Estimates for ideal, clean interfaces

Within surrogate r²SCAN+rVV10, a TbAs(100)/ZrSi2(001) junction is found to have an ideal work of separation of 1.38 J m-2.

TiN(001) on top of VSi2(11−21) was studied in surrogate r²SCAN+rVV10 (remark: this method has passed no lab check, and failed one on pairs that react), where its ideal work of separation equals 1.95 J m-2.

Within surrogate r²SCAN+rVV10, Fe(110) on top of SnO(001) (remark: this method failed a lab check: a work of adhesion's change between two substrates) is found to have an ideal work of separation of 1.81 J m-2.

a Ni3Sn4(100)/LaH2(111) junction was studied in surrogate r²SCAN+rVV10, where its ideal work of separation equals 2.2 J m-2.

an ErAs(100)/WSi2(001) junction was studied in surrogate r²SCAN+rVV10, where its ideal work of separation equals 1.73 J m-2.

Within surrogate r²SCAN+rVV10, a Rb2PtC2(10-10)/orthorhombic BiVO4(010) junction is found to have an ideal work of separation of 0.6 J m-2.

Within surrogate r²SCAN+rVV10, Pm-3m TbHg(111) on P4/nmm SmSF(001) (remark: this method failed a lab check: work of separation) is found to have an ideal work of separation of 2.06 J m-2.

a NiSb2(110)/Ti(10-11) junction was studied in surrogate r²SCAN+rVV10, where its ideal work of separation equals 3.52 J m-2.

Within surrogate r²SCAN+rVV10, a Ta3Al2C(110)/SrTl(110) junction is found to have an ideal work of separation of 2.23 J m-2.

an Ir(110)/SrPd2(100) junction was studied in surrogate r²SCAN+rVV10, where its ideal work of separation equals 3.44 J m-2.

Within surrogate r²SCAN+rVV10, C2/c BiO2(100) on I-42m Cu2WS4(001) is found to have an ideal work of separation of 0.26 J m-2.

Within surrogate r²SCAN+rVV10, a W2C(101)/hexagonal CdS(10-10) junction (remark: this method failed a lab check: work of separation) is found to have an ideal work of separation of 2.28 J m-2.

Within surrogate r²SCAN+rVV10, R-3m CuGaO2(01-12) on P4/nmm PrOBr(001) is found to have an ideal work of separation of 0.38 J m-2.

Within surrogate r²SCAN+rVV10, a Mn2Au(110)/TaB2(10-11) junction is found to have an ideal work of separation of 2.91 J m-2.

Tl(0001) on ZrSiO4(100) (zircon structure) was studied in surrogate r²SCAN+rVV10 (remark: this method failed a lab check: a work of adhesion's change between two substrates), where its ideal work of separation equals 0.49 J m-2.

Within surrogate r²SCAN+rVV10, a Cu2HgGeS4(110)/Rb2S(110) junction is found to have an ideal work of separation of 0.81 J m-2.